compound & space group & method & spectral reflectance R(λ) at 450 nm [%] \\
\hline
hexagonal W$_3$Zn$_4$Ge$_2$ & P$\bar{6}$2m, hexagonal & ML-DFT (r2SCAN) & 47.3 \\